Machine-learning estimates, not calculations

Q: What does ML-predicted r²SCAN+rVV10 give for NaCl-type NaI(110) deposited on cubic BaTe(100)?
A: The work of separation is 0.31 J/m².